Estimated by a model fitted to DFT

surrogate HSE06 run on 4H-SiC, B on C's site next to interstitial F finished: energy gain upon B_C(0) + F_i(+1) → B_C–F_i(+1) = 2.17 eV
surrogate HSE06 run on m-ZrO2, Y_Zr-O_i pair finished: binding energy of the complex formed via Y_Zr(-1) + O_i(0) → Y_Zr–O_i(-1) = 0.28 eV
estimated HSE06 run on monoclinic HfO2, Co_i-K_i pair finished: energy released by the reaction Co_i(+1) + K_i(+1) → Co_i–K_i(+2) = -0.07 eV
surrogate HSE06 run on α-Al2O3, complex of an extra, interstitial lithium atom and an extra, interstitial nitrogen atom finished: binding energy (positive if they attract) (Li_i(+1) + N_i(0) → Li_i–N_i(+1)) = 0.34 eV
ML-estimated HSE06 run on HfZrO4 (Pc), Ge on Zr's site next to Se on O's site, an ordered alloy finished: reaction energy gain for Ge_Zr(0) + Se_O(+2) → Ge_Zr–Se_O(+2) = 1.33 eV
ML-estimated HSE06 run on wurtzite GaN, Ta_Ga substitution next to a F_i interstitial finished: reaction energy gain for Ta_Ga(+1) + F_i(-1) → Ta_Ga–F_i(0) = 0.99 eV
ML-estimated HSE06 run on diamond cubic Si, Pd_Si-Se_Si pair finished: binding energy of the neutral pair = 1.53 eV
surrogate HSE06 run on monoclinic Ga2O3, Mn-on-Ga substitution directly beside one C atom in place of a host O atom finished: binding energy (positive if they attract) (between neutral defects) = 0.36 eV